Machine-learning estimates, not calculations

Formula; Symmetry; System; Functional; Remark; Result
HfO2; Pca21; one In atom in place of a host Hf atom with Mg on the Hf sublattice as its nearest neighbour; estimated HSE06; -; binding energy (Fermi level at the host's own trapped hole's level) 0.72 eV
diamond cubic Si; Fd-3m; Ag atom occupying a Si site next to a C interstitial; surrogate HSE06; shallow levels aren't counted; +1/0 ionization level above the VBM 0.27 eV
monoclinic ZrO2; -; complex of W substituting for Zr and interstitial vanadium; ML-predicted HSE06; shallow levels aren't counted; transition level above valence band (+1/0) 4.02 eV
α-Al2O3; -; Bi atom at an interstitial site [+1]; ML-estimated HSE06; -; diffusion barrier 1.68 eV
α-quartz SiO2; -; nearest-neighbor pair of Zn on the Si site and As on the Si site; estimated HSE06; shallow levels aren't counted; position of the -1/-3 level above the VBM 6.29 eV
wurtzite GaN; -; 1NN complex of substitutional Sc on the Ga site with one Nb atom in place of a host Ga atom; ML-predicted HSE06; -; binding energy in the neutral charge state 0.22 eV
Hf0.5Zr0.5O2 in hafnia's polar orthorhombic form, with Hf and Zr in alternate (001) planes; -; Ge on Hf's site next to Y on Zr's site; estimated HSE06; shallow levels aren't counted; CBM-referenced depth of ε(+1/0) 4.95 eV
β-Ga2O3; -; In_Ga-Mo_Ga complex; ML-predicted HSE06; shallow levels aren't counted; transition level above valence band (+3/+2) 1.31 eV
HfSiO4; I41/amd; In at a Si site paired with a K interstitial; estimated HSE06; -; binding energy (Fermi level at the conduction band's bottom) 0.26 eV
bixbyite Sc2O3; -; mobile interstitial Fe in charge state +3; surrogate HSE06; -; long-range migration barrier 1.56 eV
hexagonal La2O3; -; B substituting for La next to substitutional C on the La sublattice; surrogate HSE06; shallow levels aren't counted; (-5/-7) level measured from the valence band maximum 5.1 eV
3C-SiC; -; nearest-neighbor pair of substitutional S on the C sublattice and substitutional K on the C sublattice; ML-estimated HSE06; shallow levels aren't counted; transition level below conduction band (+4/+3) 2.2 eV
zinc-blende GaSb; F-43m; vacancy on the Ga sublattice paired with the Fe_i defect at nearest-neighbour distance; surrogate HSE06; shallow levels aren't counted; transition level for 0/-1 relative to the VBM 0.1 eV
ZrSiO4; I41/amd; Al in place of one Zr atom paired with Re replacing a Zr atom; surrogate HSE06; -; neutral-state association energy 3.53 eV
wurtzite AlN; -; complex of the O_i defect and substitutional Cl on the N site at nearest-neighbour separation; estimated HSE06; shallow levels aren't counted; charge transition level (+2/0) below the conduction band minimum 3.81 eV
cubic Y2O3; Ia-3; V_O defect with W occupying one Y site as its nearest neighbour; ML-predicted HSE06; shallow levels aren't counted; transition level above valence band (-1/-3) 5.21 eV
germanium; -; Cl_i interstitial next to a sodium atom at an interstitial site; estimated HSE06; shallow levels aren't counted; ε(+1/0) referenced to the valence band edge 0.6 eV
diamond; -; 1NN complex of one Fe atom in an interstitial position with an extra C atom between lattice sites; ML-predicted HSE06; -; binding energy when E_F lies at the conduction band's bottom 4.23 eV
zinc-blende GaAs; -; Li_i interstitial beside silicon at a gallium site; surrogate HSE06; -; pair binding energy for a Fermi level at mid-gap -0.38 eV
TiO2; P42/mnm; -3 state of Ti-site As with an adjacent Ti vacancy, rutile; surrogate HSE06; -; energy barrier for diffusion (excluding formation) 1.88 eV
zinc-blende SiGe; -; P on the Si sublattice as a nearest neighbour of an interstitial Cu atom, an ordered alloy; estimated HSE06; -; charge-conserving binding energy for P_Si(+1) + Cu_i(+1) → P_Si–Cu_i(+2) -0.28 eV
wurtzite ZnO; P63mc; nearest-neighbor pair of Si replacing a Zn atom and a C_O substitution; ML-estimated HSE06; -; binding energy (positive if they attract) (between neutral defects) 2.23 eV
quartz-type GeO2; -; As on O's site next to Cd on Ge's site; surrogate HSE06; -; binding energy (attraction positive) for As_O(+1) + Cd_Ge(-1) → As_O–Cd_Ge(0) 3.19 eV
GaP; -; interstitial F atoms [+1], zinc-blende; ML-estimated r2SCAN; -; energy barrier for diffusion (excluding formation) 1.52 eV